Approximate values: calculated results with some random noise added.

The short answer is that the approximate r²SCAN double donor level (2+/+) above Ev for the C-Mg pair (C(N)–Mg(Si)) in β-Si3N4 (remark: C_N–Mg_Si can rearrange into a lower defect) is -0.9 eV.
In approximate dielectric-dependent hybrid + spin-orbit coupling, the electron barrier from the first layer into the second layer associated with the β-(Al0.375Ga0.625)2O3–β-Al0.25In0.25Ga1.5O3 heterointerface grown on β-Ga2O3(010) is -0.6 eV.
Density functional theory with approximate HSE06 puts the complex binding energy (neutral pair from neutral constituents, positive means attraction) for the Li-Li pair (Li(Ga)–Li(Ga)) in beta-Ga2O3 (C2/m, monoclinic) at 2.69 eV.
Density functional theory with approximate HSE06 puts the transition level (0/2-) above Ev for interstitial F next to interstitial F in α-quartz SiO2 (P3221) (remark: the host may rearrange around F_i–F_i(0)) at about 2.8 eV.
The approximate HSE06 number for the complex binding energy (neutral pair from neutral constituents, positive means attraction) of the Si-Si pair (Si(As)–Si(B)) in cubic BAs is about 2.01 eV.
The value we adopt for the approximate r²SCAN Em (3D, upper bound) of migration of the Mo interstitial in corundum Al2O3 (+3 charge state, unpaired electrons: 3) (remark: 1 of the search's elastic bands or relaxations gave no result, which could hide a lower path) is about 4.07 eV.
For the N-Y pair (N(O)–Y(Zr)) in monoclinic ZrO2 (P21/c, monoclinic), approximate r²SCAN gives the minimum energy found with respect to the nearest pair for charge -2 and defect–defect distance 4.4 Å as about -0.26 eV.
Question: For monolayer In2Se3-tet stacked on monolayer PbBi2Te4, what is the electron barrier from the bottom layer into the top layer in approximate r2SCAN+rVV10 with HSE06 band edges? Answer: about 1.20 eV.
For the Ga-Ta pair (Ga(Hf)–Ta(Hf)) in ordered Hf0.5Zr0.5O2 (Pc, monoclinic, ordered alloy), the complex binding energy ((Ga(Hf)–Ta(Hf))^0 formed from Ga(Hf)^- + Ta(Hf)^+, positive means attraction) expected from approximate PBE0 is about 0.16 eV.
The entry for the As–vacancy pair moving on the N sublattice in β-Si3N4 (+1 charge state) records the approximate r²SCAN Em (3D, upper bound) as 5.18 eV.
Approximate HSE06 | Li on Ga's site next to N on O's site in β-Ga2O3 (C2/m) | complex binding energy ((Li(Ga)–N(O))^+ formed from Li(Ga)^0 + N(O)^+, positive means attraction) | about 2.61 eV
The approximate r2SCAN with HSE06 band edges number for the Schottky barrier height for electrons of YGe on an AlGaSb2 (110) substrate (remark: this method failed its lab check) is about 0.24 eV.
Turning to a crystalline Ta3Os/a-Al2O3 stack, interfacial oxygen 7 nm⁻² (remark: a learned potential made the glass), the approximate r²SCAN work of separation with slabs frozen at the interface geometry amounts to about 2.03 J/m².
Question: For the interface of Si0.75Ge0.25 on Si(001) (remark: the alloy is an ordered stand-in), what is the electron barrier from Si into Si0.75Ge0.25 in approximate r²SCAN? Answer: about -0.2 eV.
For the vacancy-H pair (V(In)–H(i)) in bixbyite In2O3, the metastable double acceptor level (-/2-) below Ec at the approximate HSE06 level of theory is about 1.3 eV.
The upper-bound migration energy Em parallel to the (0 1 0) plane that approximate r²SCAN assigns to B migration by the interstitial mechanism in HfZrO4 (Pc, ordered ferroelectric, charge +3) is about 1.23 eV.
The value we adopt for the approximate HSE06 complex binding energy (neutral pair from neutral constituents, positive means attraction) of Ga on Mg's site next to N on O's site in MgO (Fm-3m) is 4.59 eV.
